Learned estimates of DFT results for known or invented materials (not calculations)

We ran ML-r2SCAN+rVV10 and r2SCAN on LiMgGaSe3 (Cm) and found that its highest shear-mode piezoelectric charge coefficient is 8.9 pC/N. We ran ML-DFT-r2SCAN on BaCa4N8SrW2 (Pmn21) and found that its highest shear-mode piezoelectric charge coefficient is 36 pC/N. When In5O12Y3 (I-43m) is calculated with ML-DFT-r2SCAN, the highest shear-mode piezoelectric charge coefficient is 6.2 pC/N. When BaMgO6Ti2 (R3) is calculated with ML-DFT-r2SCAN, the highest shear-mode piezoelectric charge coefficient is 18.0 pC/N. We ran ML-DFT-r2SCAN on As2CaSe4 (Pc) and found that its highest shear-mode piezoelectric charge coefficient is 35 pC/N. When GaGd4O12Sc3 (Cmc21) is calculated with ML-DFT-r2SCAN, the highest shear-mode piezoelectric charge coefficient is 4.7 pC/N. We ran ML-r2SCAN+rVV10 and HSE06 on Cl6Eu4O (P63mc) and found that its highest shear-mode piezoelectric charge coefficient is 6.5 pC/N. We ran ML-DFT-r2SCAN on cubic HfO8W2 and found that its highest shear-mode piezoelectric charge coefficient is 5.7 pC/N.